Cd₂SnSeO₂ (Fm-3m, no. 225), Se vacancy (V(Se)) diffusion, ion charge: -2, path: the easiest; ML-r2SCAN+rVV10 on a learned potential's paths; migration barrier Em 1.07 eV
silver sulphide (Ag₂S) (P2₁2₁2₁, no. 19), (001) facet; ML-r2SCAN meta-GGA; WF 5.30 eV
CoSn2 on c-BN(110); ML-r2SCAN meta-GGA; interfacial energy γ 3.41 J/m2
cubic TbHg (110) contact on mullite-type Bi₂Al₄O₉ (010); ML-r2SCAN+rVV10 with HSE06 band edges (remark: this method failed a lab check; 4f levels left out); φBn 0.42 eV
PbZr0.25Ti0.75O3/SrZr0.5Sn0.5O3 on SrTiO3(001); an ML model of a dielectric-dependent hybrid + spin-orbit coupling (remark: this method failed a lab check); conduction band step from PbZr₀.₂₅Ti₀.₇₅O₃ to SrZr₀.₅Sn₀.₅O₃ 2.80 eV
HfZr₃Bi₈O₂₀ (P-1, no. 2); ML-r2SCAN meta-GGA; CBM effective mass 0.73 m_e
MgS₀.₈₁₂₅Se₀.₁₈₇₅/Al₀.₆₂₅Ga₀.₃₇₅P heterojunction, pseudomorphic on GaP(001); ML-HSE06 + spin-orbit coupling (remark: this method failed a lab check); valence band step from Al₀.₆₂₅Ga₀.₃₇₅P to MgS₀.₈₁₂₅Se₀.₁₈₇₅ -1.42 eV
SnSe3 (Pnma); ML-r2SCAN+rVV10; estimated energy gap 0.00 eV
CsYAc₂Sb₂Te₂ (R-3m, no. 166), (0001) facet; ML-r2SCAN+rVV10; E_vac − E_VBM 1.38 eV
Y3Ta on amorphous HfO2; ML-r2SCAN meta-GGA (remark: a learned potential made the glass; this method failed a lab check); EWF 3.29 eV
non-crystalline Si₂₆.₅Y₇.₈Sr₇La₂.₂O₁₉.₈N₃₆.₈; ML-r2SCAN with HSE06's shift (remark: a learned potential made the glass; this method failed a lab check); estimated band gap energy by the Tauc method 4.15 eV
YRe2 (P63/mmc), (11-22) surface; ML-r2SCAN meta-GGA; γ_surf 2.39 J/m2
ZrH on GaSb(001); ML-r2SCAN with HSE06 band edges (remark: this method failed a lab check); φBn 0.32 eV
Sr₂In₂S₅ (P-3m1, no. 164); ML-r2SCAN and r2SCAN+rVV10; static dielectric constant 10.1
non-crystalline selenium-sulfur (48 at.% Se and 52 at.% S); an ML model of a learned potential; specific mass 3.02 g cm⁻³
NiMg₁₆Si₁₆As₃₂ (P2, no. 3), point defect Hᵢ; an ML model of the study of a defect (r2SCAN, against HSE06's band edges) (remark: further charges may be stable); ΔHf of the defect at EF = E_VBM + Eg/2 in its most favorable growth limit 1.28 eV